Surrogate-model predictions for real and hypothetical materials (not calculations).

AgBiO₆Sr₃ in R3̄c, neutral oxygen monovacancy, O-rich limit
functional: ML-r2SCAN+U
E_form: 2.35 eV

MnPt₅ in Cmmm, neutral manganese monovacancy, Mn-rich limit
functional: ML-r2SCAN
E_form: 2.78 eV